Estimated by a model fitted to DFT

## Fm-3m ThSe(100) on Fm-3m TaC(100)
ML-r2SCAN+rVV10 results
work of separation: 1.4 J/m2